Estimates from a network trained on simulations (not first-principles results):

Compound & Symmetry & Theory & Remark & Result \\
\hline
non-crystalline Ge$_{11}$Se$_{51}$Te$_{38}$ & - & ML-r²SCAN+rVV10 & a learned potential made the glass & Young's modulus 16.2 GPa \\
(10$\bar{1}$2)-oriented SnIr$_{2}$ surface & P6$_{3}$/mmc & ML-r²SCAN+rVV10 & - & electron work function 4.83 eV \\